Estimates, from a fitted model

For each compound: ML-estimated highest Γ-point phonon frequency [cm-1]; ML-estimated melting temperature [K]; ML-estimated thermal conductivity [W/(m K)]
CsFAg8O7 is 590 970 1.06
Co2Rb6O5 is 541 1000 1.15
BaCI3 is 790 850 0.60
V2K3I9 is 241 740 0.54
Hg0.99Cd0.01Te is 129 910 1.60
MoTbN2 is 635 2300 8.9
VFeMo0.2W0.8O7 is 1015 1300 2.38
Ag4Ge5S12 is 435 860 0.81
IrMgO3 is 678 1700 7.5
Rb0.95Cs0.05PS3 is 602 730 1.09
TiCa2GeSe2O11 is 928 1300 1.74
La0.92Nd0.08GaGe is 262 1500 1.76
N6H4O2 is 3330 250 2.15
Fe2Tl3I9 is 183 670 0.499
Sb2O2.76Se0.24 is 691 910 1.40
K4Mg0.85Zn0.15As2 is 341 1000 1.09
Gd2GeBr is 185 1700 3.69
Zr0.4O0.6AsTe is 567 1000 1.35
SmCl3O12 is 1230 480 1.62
Zn3Sb2Mo4O18 is 955 1100 1.50
BaMnVO5Li is 911 1400 1.90